Surrogate-model predictions

Formula & Theory & Remark & Result \\
\hline
TiW(110) [bcc (110)] grown on RbCl(100) & estimated r²SCAN+rVV10 & this method failed a lab check: work of separation & work of interfacial separation 0.4 J/m² \\
Im-3m Fe(110) on Fdd2 Y3Ge5(001) & estimated r²SCAN+rVV10 & - & work of interfacial separation 2.9 J/m² \\
P4/nmm NdOBr(001) on I41/amd Mg2NF(100) & estimated r²SCAN+rVV10 & - & work of interfacial separation 0.3 J/m² \\
Mo₃B₂(100) grown on BaZnO₂(011̄2) & estimated r²SCAN+rVV10 & this method failed a lab check: work of separation & work of interfacial separation 2.4 J/m² \\
Ti₅Al₂C₃(0001) grown on CoSn₂(101) & estimated r²SCAN+rVV10 & - & work of interfacial separation 3.5 J/m² \\
Ta₂AlC(0001) grown on CoSi(111) & estimated r²SCAN+rVV10 & - & work of interfacial separation 5.4 J/m² \\
CaGeN₂(110) grown on trigonal La₂O₃(011̄1) & estimated r²SCAN+rVV10 & - & work of interfacial separation 1.3 J/m² \\
ScAl₃(100) grown on LaPb₃(110) & estimated r²SCAN+rVV10 & - & work of interfacial separation 1.6 J/m² \\
Pt₂Ge(101̄0) grown on NiSb(0001) & estimated r²SCAN+rVV10 & - & work of interfacial separation 3.5 J/m² \\
LuS(100) grown on MnPt(001) & estimated r²SCAN+rVV10 & - & work of interfacial separation 2.2 J/m² \\
BeTe(111)B grown on CaMg₂Bi₂(0001) & estimated r²SCAN+rVV10 & - & work of interfacial separation 0.9 J/m² \\
Fd-3m YIr2(110) on P6/mmm LaCu2(10-11) & estimated r²SCAN+rVV10 & - & work of interfacial separation 3.3 J/m² \\
Pt3Sn(111) on WC-ended W2C(110) (ζ-Fe2N structure) & estimated r²SCAN+rVV10 & this method has passed no lab check, and failed one on pairs that react & work of separation (WoS) 3.7 J/m² \\
Fm-3m LaMg3(111) on P63/mmc Hf(10-10) & estimated r²SCAN+rVV10 & - & work of interfacial separation 2.4 J/m² \\
Pmmn Cu3Ge(001) on I4/mcm Hf2Si(211) & estimated r²SCAN+rVV10 & - & work of interfacial separation 3.3 J/m² \\
TbMg(111) grown on Fe(110) & estimated r²SCAN+rVV10 & - & work of interfacial separation 3 J/m² \\
P63/mmc Re(0001) on Fm-3m NaBr(110) & estimated r²SCAN+rVV10 & this method failed a lab check: work of separation & work of interfacial separation 0.6 J/m² \\
Pt₃Ge(101) grown on Ta(110) & estimated r²SCAN+rVV10 & - & work of interfacial separation 5.1 J/m² \\
LaCd(111) grown on hexagonal C(0001) & estimated r²SCAN+rVV10 & - & work of interfacial separation 0.8 J/m² \\
Zr₃O(0001) grown on SrMg₂N₂(0001) & estimated r²SCAN+rVV10 & this method failed a lab check: work of separation & work of interfacial separation 1.7 J/m² \\
YOF(0001) grown on LuTaO₄(010) & estimated r²SCAN+rVV10 & - & work of interfacial separation 1.1 J/m² \\
Cmcm YSi(111) on P-3m1 CaMg2N2(10-11) & estimated r²SCAN+rVV10 & this method failed a lab check: work of separation & work of interfacial separation 0.9 J/m² \\
Fm-3m Au(110) on I-42d AgAlSe2(101) & estimated r²SCAN+rVV10 & this method failed a lab check: work of separation & work of interfacial separation 1.1 J/m² \\
Be(101̄0) grown on SnSe(010) (Cmcm) & estimated r²SCAN+rVV10 & this method failed a lab check: work of separation & work of interfacial separation 0.9 J/m² \\
Mg(0001) grown on SrAs(101̄0) & estimated r²SCAN+rVV10 & this method failed a lab check: work of separation & work of interfacial separation 1.1 J/m² \\
I-42m Cu2CdGeTe4(110) on Fm-3m MnO(100) & estimated r²SCAN+rVV10 & - & work of interfacial separation 0.7 J/m² \\
Pm-3m TaIr3(111) on Cmc21 Zn2PN3(100) & estimated r²SCAN+rVV10 & this method failed a lab check: work of separation & work of interfacial separation 2.2 J/m² \\
ZnF₂(100) grown on TeO₃(011̄2) & estimated r²SCAN+rVV10 & - & work of interfacial separation 1.6 J/m² \\
Ba₄Sb₂O(001) grown on TcP₃(100) & estimated r²SCAN+rVV10 & - & work of interfacial separation 0.7 J/m² \\
Sc(0001) coating on GaN(101̄0) & estimated r²SCAN+rVV10 & this method failed its lab check & work of separation (WoS) 3.1 J/m² \\
Fm-3m NbN(100) on Fm-3m NaCl(110) & estimated r²SCAN+rVV10 & this method failed a lab check: work of separation & work of interfacial separation 0.4 J/m² \\
Sb(0001) grown on TiN(100) & estimated r²SCAN+rVV10 & - & work of interfacial separation 0.7 J/m² \\